Compound & Method & Work function of the film minus that of the substrate [eV] \\
\hline
TaC(100)/RhTe(10-10) & ML-r²SCAN+rVV10 & -1.2 \\
CoGe(110)/Ti$_{2}$AlC(0001) & ML-r²SCAN+rVV10 & 0.0 \\
Sb(0001)/WC(10-10) & ML-r²SCAN+rVV10 & -1.3 \\
YRh$_{2}$(111)/Tm(0001) & ML-r²SCAN+rVV10 & 0.2 \\
I41/amd Sn(100) on Pm-3m YB6(110) & ML-r²SCAN+rVV10 & -0.8 \\
TaB(111)/Zr(10-11), lattice match 2 & ML-r²SCAN+rVV10 & 0.6 \\
TiH$_{2}$(101)/FeRh(110) & ML-r²SCAN+rVV10 & -0.7 \\
AuSn$_{4}$(010)/cubic TaN(100) & ML-r²SCAN+rVV10 & 1.2 \\
NbGa$_{3}$(001)/tetragonal YSi$_{2}$(001) & ML-r²SCAN+rVV10 & -0.1 \\
Ti$_{5}$Te$_{4}$(100)/Ta$_{2}$Se$_{3}$(10-1) & ML-r²SCAN+rVV10 & -0.7 \\
Fm-3m TaC(100) on P63/mcm Hf5Al3N(10-10) & ML-r²SCAN+rVV10 & -1.1 \\
TmTl(110)/FeAl$_{6}$(111) & ML-r²SCAN+rVV10 & -0.5 \\
Fm-3m Co2FeSi(110) on P42/n Zr3Ge(110), fit 2 & ML-r²SCAN+rVV10 & 1.2 \\
Fddd TiGe2(111) on P6/mmm LaGa2(10-11) & ML-r²SCAN+rVV10 & 0.7 \\
Pm-3n V3Sn(100) on Ibam Ti6Ge5(010), fit 2 & ML-r²SCAN+rVV10 & -0.4 \\
TiSi$_{2}$(001) [Fddd]/K(100) & ML-r²SCAN+rVV10 & 1.6 \\
IrO$_{2}$(101)/AuSn(10-11) & ML-r²SCAN+rVV10 & 0.9 \\
WP$_{2}$(010)/WC(10-10) & ML-r²SCAN+rVV10 & -0.5 \\
LaS(100)/NiAl(110) & ML-r²SCAN+rVV10 & -2.9 \\
ScPt$_{3}$(110)/NiAl(111) & ML-r²SCAN+rVV10 & 0.5 \\
TaIr$_{3}$(100)/bcc W(111) & ML-r²SCAN+rVV10 & 0.8 \\
P63/mmc Ti2AlN(0001) on P63/mcm Zr5Al3C(0001), fit 3 & ML-r²SCAN+rVV10 & 0.7 \\
YPt$_{2}$(111)/Ru(10-10), lattice match 2 & ML-r²SCAN+rVV10 & -0.6 \\
BaNb$_{4}$O$_{6}$(001)/NdB$_{6}$(111) & ML-r²SCAN+rVV10 & -1.0 \\
I4/mcm Zr2Si(101) on Pm-3m NdCd(110) & ML-r²SCAN+rVV10 & -0.1 \\
IrGe$_{4}$(0001)/PdSb$_{2}$(100) & ML-r²SCAN+rVV10 & 0.0 \\
Zr$_{2}$Ni(110)/Sb(0001) & ML-r²SCAN+rVV10 & -0.9 \\
Pm-3m TmTl(110) on Fm-3m Co2FeAl(111) & ML-r²SCAN+rVV10 & -0.2 \\
Na(110)/Ru(10-10) & ML-r²SCAN+rVV10 & -2.0 \\
Ca(111)/TiC(100) & ML-r²SCAN+rVV10 & -1.5 \\
R-3 Mo3Te4(10-11) on Fm-3m Cu(111) & ML-r²SCAN+rVV10 & 0.1 \\
LaRu$_{2}$(111)/Ag$_{3}$Sn(100) & ML-r²SCAN+rVV10 & -1.8 \\